ML estimates for materials that may not exist.

We ran ML-hybrid DFT (HSE06) on Cr5BiS8 [No. 12] and found that its optical anisotropy Δn is 0.275.

When Ga3YLa2O9 [No. 158] is calculated with ML-r²SCAN, of the electrons alone, at long wavelengths, the optical anisotropy Δn is 0.019.

We ran ML-DFT (r2SCAN) on Ga2NaCs2AsS6 [No. 4] and found that its optical anisotropy Δn is 0.203.

We ran ML-hybrid DFT (HSE06) on As4Te3S3 [P1] and found that its optical anisotropy Δn is 1.142.

When TcZn3Mg12Te16 [No. 217] is calculated with ML-r²SCAN, of the electrons alone, at long wavelengths, the optical anisotropy Δn is 0.001.

When MoGe2O6 [No. 15] is calculated with ML-hybrid DFT (HSE06), the optical anisotropy Δn is 0.103.

When IrCrF6 [No. 148] is calculated with ML-r²SCAN+U+rVV10 and HSE06, the optical anisotropy Δn is 0.047.

When Ti2Ga2O7 [No. 119] is calculated with ML-r²SCANh, of the electrons alone, at long wavelengths, the optical anisotropy Δn is 0.072.

We ran ML-hybrid DFT (HSE06) on MnGaCrO4 [Imma] and found that its optical anisotropy Δn is 0.040.

When Cd4Se3S [No. 215] is calculated with ML-r²SCANh, of the electrons alone, at long wavelengths, the optical anisotropy Δn is 0.000.

We ran ML-hybrid DFT (HSE06) on RaNd3VO8 [P21] and found that its optical anisotropy Δn is 0.034.

We ran ML-HSE06, on the structure from r²SCAN+U, of the electrons alone, at long wavelengths on VSnO4 [No. 113] and found that its optical anisotropy Δn is 0.094.